Surrogate-model predictions

[ML-r2SCAN+rVV10] orthorhombic HfSi(210) grown on tetragonal Nb3Si(100): work of interfacial separation = 3.7 J m⁻²
[ML-r2SCAN+rVV10] P42/mnm MoO2(100) on R-3m AgScO2(11-20) (remark: this method failed a lab check: work of separation): work of interfacial separation = 0.85 J m⁻²
[ML-r2SCAN+rVV10] V(110) in contact with Mo5Si3(101) (remark: this method has passed no lab check, and failed one on pairs that react): work of separation (WoS) = 5.16 J m⁻²
[ML-r2SCAN+rVV10] delafossite PtCoO2(01-12) grown on cubic PdCu3(100): work of interfacial separation = 2.48 J m⁻²
[ML-r2SCAN+rVV10] B27-TiB(001) grown on tetragonal TiAl3(001): work of interfacial separation = 3.88 J m⁻²
[ML-r2SCAN+rVV10] CsCl-type TbZn(110) grown on orthorhombic Ni2Ge(100): work of interfacial separation = 2.8 J m⁻²
[ML-r2SCAN+rVV10] P-3m1 ZrS2(0001) on P63/mmc WS2(0001): work of interfacial separation = 0.28 J m⁻²
[ML-r2SCAN+rVV10] rhombohedral Ni3S2(10-11) grown on trigonal Ag2F(01-11): work of interfacial separation = 1.12 J m⁻²
[ML-r2SCAN+rVV10] 6H SiC(0001)A on Fm-3m SrSe(100): work of interfacial separation = 0.89 J m⁻²
[ML-r2SCAN+rVV10] monoclinic Nb6C5(110) grown on hexagonal C(0001): work of interfacial separation = 1.02 J m⁻²
[ML-r2SCAN+rVV10] P-62m CaAgAs(10-10) on P-3m1 MgAl2C2(0001): work of interfacial separation = 1.29 J m⁻²
[ML-r2SCAN+rVV10] rhombohedral SmSI(0001) grown on trigonal BaMg2P2(0001): work of interfacial separation = 0.42 J m⁻²